Compound & Space group & Functional & Highest infrared-active longitudinal optical mode frequency [cm^-1] \\
\hline
Ag5La4Si4O16F & I-4, no. 82 & ML-r2SCAN & 1000 \\
Rb2Y2(SeO3)3Cl2 & Cm, no. 8 & ML-r2SCAN & 902 \\
Rb2RhOCl5 & Cmcm, no. 63 & ML-r2SCAN+rVV10 and HSE06 & 808 \\
HgB2C2 & Cmce, no. 64 & ML-r2SCAN & 1348 \\
Si2ZnO4 & Cmce, no. 64 & ML-r2SCAN & 1184 \\
Na3Li2Eu3Co2F17 & C2, no. 5 & ML-r2SCAN+U and HSE06 & 535 \\
Y2Ni(SO4)2(TeO3)2 & P-1 & ML-r2SCAN+U and HSE06 & 1241 \\
K5Pr4Si4O16Cl & I-4 & ML-r2SCAN & 1016 \\
Rb2Al3Ge2BiO12 & Pna2_1, no. 33 & ML-r2SCAN and HSE06 & 968 \\
Sr2Sn(AsO3)2 & C2/m, no. 12 & ML-r2SCAN+U and HSE06 & 773 \\
V2O2(GeO3) & Aem2 & ML-r2SCAN and r2SCAN+rVV10 & 907 \\
Pt3As2S8 & P-1, no. 2 & ML-r2SCAN+rVV10 and r2SCAN & 454 \\
TiGa4O8 (titanium gallium oxide) & C2/m, no. 12 & ML-r2SCAN+U and HSE06 & 829 \\
RbNbB2O6 & Pmn2_1, no. 31 & ML-r2SCAN & 1516 \\
La3CoO6 (lanthanum cobalt oxide) & P2/m, no. 10 & ML-r2SCAN & 671 \\
MgGe4V8O16F8 & P1, no. 1 & ML-r2SCAN+U and HSE06 & 842 \\
Mn4Nb2O9 (manganese niobium oxide) & P-3c1, no. 165 & ML-r2SCAN+U and HSE06 & 766 \\
Sm2MnGd2O7 & C2/m & ML-PBEsol+U & 624 \\
Cu2NiS2 (copper nickel sulfide) & C2/c, no. 15 & ML-r2SCAN+U and PBEsol+U & 372 \\
Cd2V3O8 & P63 & ML-r2SCAN+U and HSE06 & 798 \\
ScHgCl4 (scandium mercury chloride) & P-42c, no. 112 & ML-r2SCAN & 363 \\
MgGeSb2 & I-42d, no. 122 & ML-r2SCAN+rVV10 and r2SCAN & 274 \\
SrGd2NiO5 (strontium gadolinium nickel oxide) & Immm, no. 71 & ML-r2SCAN+U and HSE06 & 759 \\
SnOF2 & Pca2_1, no. 29 & ML-r2SCAN and r2SCAN+rVV10 & 794 \\
SrLa4ZnO8 (strontium lanthanum zinc oxide) & P-1, no. 2 & ML-r2SCAN & 609 \\
CdMg4S5 & P3m1 & ML-r2SCAN+rVV10 and r2SCAN & 432 \\
Bi2Co(SO4)2(TeO3)2 & P-1, no. 2 & ML-r2SCAN+U and HSE06 & 1217 \\
Sr2Bi2O2S3 & C2/m & ML-r2SCAN+rVV10 and r2SCAN & 620 \\
Tl2SiSO7 & C2/m, no. 12 & ML-r2SCAN & 1225 \\
MgCdBe2P4 (magnesium cadmium beryllium phosphide) & I-4, no. 82 & ML-r2SCAN and r2SCAN+rVV10 & 576 \\
Ag2SiS2Se & Cmc2_1, no. 36 & ML-r2SCAN and r2SCAN+rVV10 & 565 \\
BaLaNdNiO5 & Immm & ML-r2SCAN+U and HSE06 & 699 \\